All values below are estimates from a machine-learned model of what the named method would give, not calculations or measurements. Some random noise has been added.

The estimated r2SCAN prediction for the relaxed separation work (lower of the values for leaving the impurity on the film or on the substrate) of the Ga(010)/TiSi(001) stack with Cl at 11.9 atoms per nm² between the layers (remark: not checked against measurements) is about 0.19 J m-2.
Estimated r2SCAN+rVV10 | the Sn(100)/RuSi(110) junction incorporating Cr at 0.62 monolayer coverage (remark: this method has passed no lab check, and failed one on pairs that react) | work of separation after relaxation | 2.6 J m-2
Applied to the interface between Ti(0001) and ScN(001) containing 0.40 ML of H (remark: not checked against measurements), estimated r2SCAN gives the relaxed interfacial work of separation as about 3.2 J m-2.
Applied to the Al(111)/LaB6(111) interface with O at 10.1 atoms per nm² (remark: this method has passed no lab check, and failed one on pairs that react), estimated r2SCAN+rVV10 gives the relaxed adhesion energy (work per area to split the interface, minimized over which surface keeps the impurity) as 0.49 J m-2.
We consider the Na(110)/polar orthorhombic hafnia-type ZrO2(210) interface after the addition of H at a dose of 1.0e15 cm^-2 (remark: this method failed a lab check: a work of adhesion's change between two substrates), for which the estimated r2SCAN+rVV10 relaxed separation work (lower of the values for leaving the impurity on the film or on the substrate) is about 1.12 J m-2.
For Cu(111) on MgGa2O4(001) with B at 0.44 monolayer coverage between them (remark: this method failed a lab check: a work of adhesion's change between two substrates), the work of separation at the estimated r2SCAN+rVV10 level of theory is 1.29 J m-2.
Going by estimated r2SCAN+rVV10, the work of adhesion (energy per area to part the interface into relaxed surfaces, leaving the impurity where the energy is lower) for the Ag(111)-on-Ti5Si3(10-10) interface carrying S at a dose of 7.3e14 cm^-2 (remark: this method has passed no lab check, and failed one on pairs that react) should be 0.9 J m-2.
